Neural-network predictions for real and hypothetical materials.

CsBi(SO4)2 (R-3); ML-r²SCAN + SOC; valence-band spin splitting 0.0 meV
tetragonal Ru2SmW (P4/mmm, tetragonal); ML-r2SCAN; lowest volume plasmon energy E_p 12 eV
Ba8Hf6O19(O2) (C2); ML-r²SCAN shifted to the HSE06 gap; threshold energy for direct absorption of 10 per micrometer 5.8 eV
monoclinic AlCLa (P2_1/c, monoclinic); ML-r2SCAN; bulk resistivity × electron mean free path 66 ×10⁻¹⁶ Ω m²